Formula	Theory	Remark	Result
GaSb/Al0.375Ga0.625As0.125P0.875 interface on a (001) GaAs substrate	ML-HSE06 + SOC	this method failed a lab check	conduction band offset of Al0.375Ga0.625As0.125P0.875 with respect to GaSb -0.1 eV
Al0.3125Ga0.6875As0.5625P0.4375/In0.875Al0.0625Ga0.0625P on GaP(001)	ML-HSE06 + SOC	this method failed a lab check	conduction band offset of In0.875Al0.0625Ga0.0625P with respect to Al0.3125Ga0.6875As0.5625P0.4375 -0.3 eV
In0.3125Ga0.6875As0.75Sb0.25/GaSb interface on a (001) InP substrate	ML-HSE06 + SOC	this method failed a lab check	conduction band offset of GaSb with respect to In0.3125Ga0.6875As0.75Sb0.25 0.7 eV
GaAsSb (Sb fraction 0.5)/GaAsSb (Sb fraction 0.5625) interface on a (001) InP substrate	ML-HSE06 + SOC	this method failed a lab check	conduction band offset of GaAs0.4375Sb0.5625 with respect to GaAs0.5Sb0.5 0.0 eV
AlAs/In0.375Al0.5Ga0.125As0.875P0.125 interface on a (001) AlAs0.4375P0.5625 substrate	ML-HSE06 + SOC	this method failed a lab check	conduction band offset of In0.375Al0.5Ga0.125As0.875P0.125 with respect to AlAs 0.1 eV
GaAs/AlAsSb (Sb fraction 0.8125) interface on a (001) AlAs0.25Sb0.75 substrate	ML-HSE06 + SOC	this method failed a lab check	conduction band offset of AlAs0.1875Sb0.8125 with respect to GaAs 1.0 eV
In0.3125Ga0.6875As0.3125Sb0.6875/InGaSb (In fraction 0.4375) interface on a (001) InAs substrate	ML-HSE06 + SOC	this method failed a lab check	conduction band offset of In0.4375Ga0.5625Sb with respect to In0.3125Ga0.6875As0.3125Sb0.6875 0.3 eV
Al0.125Ga0.875As0.5P0.5/In0.125Al0.5625Ga0.3125As0.4375Sb0.5625 interface on a (001) InP substrate	ML-HSE06 + SOC	this method failed a lab check	conduction band offset of In0.125Al0.5625Ga0.3125As0.4375Sb0.5625 with respect to Al0.125Ga0.875As0.5P0.5 0.5 eV
MgS0.125Se0.0625Te0.8125/HgMgTe (Hg fraction 0.5) interface on a (001) CdTe substrate	ML-HSE06 + SOC	this method failed a lab check	conduction band offset of Hg0.5Mg0.5Te with respect to MgS0.125Se0.0625Te0.8125 -1.0 eV
InAs0.1875P0.8125/InAs0.5Sb0.5 on InP(001)	ML-HSE06 + SOC	this method failed a lab check	conduction band offset of InAs0.5Sb0.5 with respect to InAs0.1875P0.8125 -0.1 eV
Al0.5Ga0.5As/In0.25Al0.75As on In0.5Al0.5P(001)	ML-HSE06 + SOC	this method failed a lab check	conduction band offset of In0.25Al0.75As with respect to Al0.5Ga0.5As -0.2 eV
In0.4375Ga0.5625As0.6875P0.3125/Hg0.3125Mg0.6875S on GaAs0.25P0.75(001)	ML-HSE06 + SOC	this method failed a lab check	conduction band offset of Hg0.3125Mg0.6875S with respect to In0.4375Ga0.5625As0.6875P0.3125 -0.2 eV
In0.5625Al0.0625Ga0.375As/Cd0.125Mg0.875S0.625Se0.375 interface on a (001) InP substrate	ML-HSE06 + SOC	this method failed a lab check	conduction band offset of Cd0.125Mg0.875S0.625Se0.375 with respect to In0.5625Al0.0625Ga0.375As 0.9 eV
Al0.375Ga0.625Sb/MgS0.1875Se0.3125Te0.5 on CdTe(110)	ML-HSE06 + SOC	this method failed a lab check	conduction band offset of MgS0.1875Se0.3125Te0.5 with respect to Al0.375Ga0.625Sb 0.3 eV
In0.5Ga0.5As0.5P0.5/AlGaP (Al fraction 0.625) interface on a (001) GaAs substrate	ML-HSE06 + SOC	this method failed a lab check	conduction band offset of Al0.625Ga0.375P with respect to In0.5Ga0.5As0.5P0.5 0.0 eV
ZnCdSe (Zn fraction 0.9375)/InAs interface on a (001) GaAs substrate	ML-HSE06 + SOC	this method failed a lab check	conduction band offset of InAs with respect to Zn0.9375Cd0.0625Se -0.7 eV
GaAsSb (Sb fraction 0.5)/InGaSb (In fraction 0.125) interface on a (110) GaSb substrate	ML-HSE06 + SOC	this method failed a lab check	conduction band offset of In0.125Ga0.875Sb with respect to GaAs0.5Sb0.5 0.6 eV
In0.25Ga0.75As/AlAs on Al0.9375Ga0.0625As(001)	ML-HSE06 + SOC	this method failed a lab check	conduction band offset of AlAs with respect to In0.25Ga0.75As 0.4 eV
SiGe (Ge fraction 0.84375)/AlGaAs (Al fraction 0.5) interface on a (001) Si0.3125Ge0.6875 substrate	ML-HSE06 + SOC	this method failed a lab check	conduction band offset of Al0.5Ga0.5As with respect to Si0.15625Ge0.84375 0.2 eV
ZnS0.4375Se0.375Te0.1875/Zn0.1875Mg0.8125S0.5625Se0.4375 interface on a (110) InAs substrate	ML-HSE06 + SOC	this method failed a lab check	conduction band offset of Zn0.1875Mg0.8125S0.5625Se0.4375 with respect to ZnS0.4375Se0.375Te0.1875 0.6 eV
AlAs0.3125P0.6875/In0.125Al0.1875Ga0.6875As on InP(001)	ML-HSE06 + SOC	this method failed a lab check	conduction band offset of In0.125Al0.1875Ga0.6875As with respect to AlAs0.3125P0.6875 0.0 eV
InAsP (P fraction 0.0625)/GaSb interface on a (001) InP substrate	ML-HSE06 + SOC	this method failed a lab check	conduction band offset of GaSb with respect to InAs0.9375P0.0625 1.0 eV
InGaAs (In fraction 0.6875)/GaAsSb (Sb fraction 0.4375) interface on a (110) GaAs0.625Sb0.375 substrate	ML-HSE06 + SOC	this method failed a lab check	conduction band offset of GaAs0.5625Sb0.4375 with respect to In0.6875Ga0.3125As 0.5 eV
In0.5Al0.1875Ga0.3125As/Al0.625Ga0.375As0.375Sb0.625 interface on a (110) InP substrate	ML-HSE06 + SOC	this method failed a lab check	conduction band offset of Al0.625Ga0.375As0.375Sb0.625 with respect to In0.5Al0.1875Ga0.3125As 0.8 eV